Estimated by a model fitted to DFT

According to ML-estimated r²SCAN+rVV10, Pd4Se (110) with a PtGe (011) overlayer has an ideal work of separation (W_sep) of 3.01 J/m^2.

At the ML-estimated r²SCAN+rVV10 level, V2AlC (10-10) with a PtIn2 (110) overlayer shows an ideal work of separation (W_sep) of 1.63 J/m^2.

According to ML-estimated r²SCAN+rVV10, SnTe (110) with a SiGe (110) overlayer has an ideal work of separation (W_sep) of 1 J/m^2.

At the ML-estimated r²SCAN+rVV10 level, P63mc MoN(10-10) on P-6m2 WN(10-10) shows an ideal work of separation (W_sep) of 3.09 J/m^2.

At the ML-estimated r²SCAN+rVV10 level, Pm-3m Ni3Si(100) on Pna21 MgGeN2(100) (remark: this method failed a lab check: work of separation) shows an ideal work of separation (W_sep) of 2.71 J/m^2.

At the ML-estimated r²SCAN+rVV10 level, KDyS2 (0001) with a TaS2 (0001) overlayer (remark: this method failed a lab check: work of separation) shows an ideal work of separation (W_sep) of 0.42 J/m^2.

At the ML-estimated r²SCAN+rVV10 level, ScB2 (11-20) with a NbGa3 (112) overlayer shows an ideal work of separation (W_sep) of 3.41 J/m^2.

According to ML-estimated r²SCAN+rVV10, ScRh3 (111) with a Pd2Si (0001) overlayer has an ideal work of separation (W_sep) of 3.65 J/m^2.

According to ML-estimated r²SCAN+rVV10, LaMg (110) with an Ag (111) overlayer has an ideal work of separation (W_sep) of 2.02 J/m^2.

According to ML-estimated r²SCAN+rVV10, KMgH3 (110) with a LaCuO3 (10-14) overlayer (remark: this method failed a lab check: work of separation) has an ideal work of separation (W_sep) of 2.76 J/m^2.

At the ML-estimated r²SCAN+rVV10 level, P42/mnm MoO2(001) on R-3m Pt2Te3(0001) shows an ideal work of separation (W_sep) of 0.79 J/m^2.

According to ML-estimated r²SCAN+rVV10, MnPt (001) with a CuAl (001) overlayer has an ideal work of separation (W_sep) of 3.67 J/m^2.

At the ML-estimated r²SCAN+rVV10 level, Rh (111) with a TaTe4 (100) overlayer shows an ideal work of separation (W_sep) of 1.64 J/m^2.

According to ML-estimated r²SCAN+rVV10, La4Ti3O12 (01-12) with a Sn (100) overlayer (remark: this method failed a lab check: work of separation) has an ideal work of separation (W_sep) of 0.71 J/m^2.

At the ML-estimated r²SCAN+rVV10 level, P-3m1 TiTe2(0001) on P63/mcm Zr5Al3C(10-11) shows an ideal work of separation (W_sep) of 1.47 J/m^2.

According to ML-estimated r²SCAN+rVV10, Fm-3m TbAs(100) on I-42d AgAlSe2(110) (remark: this method failed a lab check: work of separation) has an ideal work of separation (W_sep) of 0.72 J/m^2.

According to ML-estimated r²SCAN+rVV10, Sb2Te3 (0001) with a TiGa3 (112) overlayer (remark: this method failed a lab check: work of separation) has an ideal work of separation (W_sep) of 0.77 J/m^2.

At the ML-estimated r²SCAN+rVV10 level, Nb (110)/MoSi-terminated Mo3Si (001) (A15 type) (remark: this method has passed no lab check, and failed one on pairs that react) shows a separation work of 4.51 J/m^2.

At the ML-estimated r²SCAN+rVV10 level, TaB2 (0001) with a V2C (010) overlayer shows an ideal work of separation (W_sep) of 5.08 J/m^2.

According to ML-estimated r²SCAN+rVV10, InTaO4 (010) with a BeSe (110) overlayer has an ideal work of separation (W_sep) of 1.15 J/m^2.

According to ML-estimated r²SCAN+rVV10, Ni3C (11-23) with a ScTe (10-11) overlayer has an ideal work of separation (W_sep) of 3.12 J/m^2.

According to ML-estimated r²SCAN+rVV10, Pm-3n Mo3Ge(110) on Fd-3m NdPt2(110) has an ideal work of separation (W_sep) of 4.07 J/m^2.

At the ML-estimated r²SCAN+rVV10 level, BaMoO4 (001) with a FeS2 (100) overlayer shows an ideal work of separation (W_sep) of 1.22 J/m^2.

According to ML-estimated r²SCAN+rVV10, Pt3Sn(111) on VC(001) (rock salt structure) (remark: this method has passed no lab check, and failed one on pairs that react) has a separation work of 2.11 J/m^2.

According to ML-estimated r²SCAN+rVV10, Cs2HgO2 (001) with a ScNi2 (100) overlayer (remark: this method failed a lab check: work of separation) has an ideal work of separation (W_sep) of 1.21 J/m^2.

According to ML-estimated r²SCAN+rVV10, Sr (111)/ZrSi (111) (FeB type) (remark: this method has passed no lab check, and failed one on pairs that react) has a separation work of 1.56 J/m^2.

According to ML-estimated r²SCAN+rVV10, CuAl (001) with a FeRh (110) overlayer has an ideal work of separation (W_sep) of 3.09 J/m^2.

At the ML-estimated r²SCAN+rVV10 level, I4/mmm Ba2ZrO4(001) on Ibam SiSe2(110) shows an ideal work of separation (W_sep) of 0.24 J/m^2.

According to ML-estimated r²SCAN+rVV10, AgCd2GaS4 (110) with a Sr2Ru3O10 (100) overlayer (remark: this method failed a lab check: work of separation) has an ideal work of separation (W_sep) of 0.45 J/m^2.

According to ML-estimated r²SCAN+rVV10, PbBr2 (001) with a Mo2C (010) overlayer (remark: this method failed a lab check: work of separation) has an ideal work of separation (W_sep) of 1.31 J/m^2.

At the ML-estimated r²SCAN+rVV10 level, Pd (111) with a MgAu (111) overlayer shows an ideal work of separation (W_sep) of 3.09 J/m^2.

At the ML-estimated r²SCAN+rVV10 level, Pb (001)/MgO (110) (rock salt type) (remark: this method failed a lab check: a work of adhesion's change between two substrates) shows a separation work of 0.79 J/m^2.